Rough figures, taken from calculations and perturbed at random

GaN (gallium nitride), pair made of the F interstitial and a substitutional F impurity at the N site / approximate HSE06 (remark: F_i can rearrange into a lower defect) / binding energy (positive if they attract) (F_N(+2) + F_i(-1) → F_N–F_i(+1)): 3.1 eV
monoclinic hafnia, pair made of a substitutional Mg impurity at the Hf site and a substitutional Ba impurity at the Hf site / approximate HSE06 (remark: the host may rearrange around Ba_Hf–Mg_Hf(0); the host may rearrange around Ba_Hf(0)) / binding energy (positive if they attract) (Ba_Hf(0) + Mg_Hf(0) → Ba_Hf–Mg_Hf(0)): 1.59 eV
diamond (carbon), pair made of a substitutional S atom and a substitutional Be atom / approximate HSE06 / binding energy (positive if they attract) (between neutral defects): 8.77 eV
4H-silicon carbide, pair made of a Si monovacancy and a substitutional Mg impurity at the Si site / approximate HSE06 (remark: Mg_Si–v_Si(0) can rearrange into a lower defect; Mg_Si–v_Si can rearrange into a lower defect; v_Si can rearrange into a lower defect) / binding energy (positive if they attract) (Mg_Si(0) + v_Si(0) → Mg_Si–v_Si(0)): 1.46 eV
monoclinic gallium(III) oxide, pair made of a substitutional Zn impurity at the Ga site and a substitutional Cl impurity at the O site / approximate HSE06 / binding energy (positive if they attract) (Cl_O(+1) + Zn_Ga(0) → Cl_O–Zn_Ga(+1)): 0.14 eV
HfZrO4 in Pc, Ga on Hf's site next to N on O's site, an ordered alloy / approximate HSE06 (remark: Ga_Hf–N_O(+4) has rearranged away from the named sites; the host may rearrange around N_O(+5); N_O(+5) may not be converged) / binding energy (positive if they attract) (Ga_Hf(-1) + N_O(+5) → Ga_Hf–N_O(+4)): 2.19 eV
MgO (magnesium oxide), pair made of a substitutional Li impurity at the Mg site and a substitutional Ga impurity at the Mg site / approximate HSE06 / binding energy (positive if they attract) (Ga_Mg(+1) + Li_Mg(0) → Ga_Mg–Li_Mg(+1)): -0.01 eV
monoclinic InGaZnO4 (IGZO) in P2/m, pair made of a substitutional Sn impurity at the Ga site and a substitutional Al impurity at the Zn site, alloy in an ordered configuration / approximate HSE06 / binding energy (positive if they attract) (Al_Zn(+1) + Sn_Ga(+1) → Al_Zn–Sn_Ga(+2)): -0.5 eV
Si (silicon), pair made of the vacancy and a substitutional Ge atom / approximate HSE06 (remark: the host may rearrange around Ge_Si–v_Si(-2); the host may rearrange around v_Si(-2)) / binding energy (positive if they attract) (Ge_Si(0) + v_Si(-2) → Ge_Si–v_Si(-2)): 0.19 eV
ZnO (zinc oxide), pair made of the Li interstitial and a substitutional S impurity at the O site / approximate HSE06 (remark: the host may rearrange around S_O(+2)) / binding energy (positive if they attract) (Fermi level at the valence band's top): 0.12 eV
α-Al2O3 in R-3c, La on Al's site next to Mg on Al's site / approximate HSE06 / binding energy (positive if they attract) (La_Al(0) + Mg_Al(-1) → La_Al–Mg_Al(-1)): 0.12 eV
hexagonal lanthana in P-3m1, pair made of an O monovacancy and a substitutional Al impurity at the La site / approximate HSE06 / binding energy (positive if they attract) (Al_La(0) + v_O(+2) → Al_La–v_O(+2)): 0.62 eV